Estimates, from a fitted model

For each compound: ML-estimated band gap energy [eV]; ML-estimated heat of formation [eV per atom]; ML-estimated thermal conductivity κ [W/(m K)]; ML-estimated linear thermal expansion coefficient [10⁻⁶ K⁻¹]; ML-estimated mean atomic volume [Å³]
Cr₂ZrF₂(SO₃)₂: 2.57 -2.28 2.6 8 13.75
HfZr₂S₆: 1.73 -1.77 5.5 13 22.5
RbMgVO₄: 3.62 -2.66 2.0 17 16.31
Cd2Cs9P3S12Te2: 2.77 -1.13 0.40 27 33.8
InAl0.25Ga0.75Se3: 2.23 -0.77 0.8 10 26.7
KZn2Bi3O7: 2.76 -1.46 1.3 12 16.58
RbDy₀.₀₄B₀.₉₆O₂: 5.48 -2.53 1.6 24 15.89
BrGe2O2P: 2.95 -1.14 3.8 14 21.1
NiBi2O4: 2.48 -1.27 2.0 12 14.70
K₀.₉H₀.₁AuI₄O₁₂: 2.61 -0.45 1.1 28 15.96
Na₀.₉K₀.₁CoO₂: 1.73 -1.59 9 11 9.80
Zn₃Te₃SO₁₂: 4.11 -1.50 1.2 13 14.01
Si₀.₈₈Sn₀.₁₂: 0.87 0.00 21 3.6 21.4
P₀.₀₂N₁.₉₈O₃: 2.78 -0.06 2.0 33 14.04
Te6H2S13: 1.79 0.02 1.1 26 24.7
Cs₂.₉₉K₀.₀₁ScCl₆: 5.56 -2.42 0.70 30 34.9